These calculated values have been blurred a little, so none is exact

compound  case  functional  pair binding energy for a Fermi level at the conduction band's bottom [eV]
4H-SiC  1NN complex of one S atom in place of a host C atom with the F interstitial  approximate HSE06  0.42